These calculated values have been blurred a little, so none is exact

quartz (O2Si) (P3221, no. 154), Zr_Si-S_O complex | approximate HSE06 (remark: the host may rearrange around S_O–Zr_Si(+2); S_O(+2) may not be converged; the host may rearrange around S_O(+2)) | Eb (> 0 is attractive) for (S_O–Zr_Si)•• formed from S_O•• + Zr_Si× 2.41 eV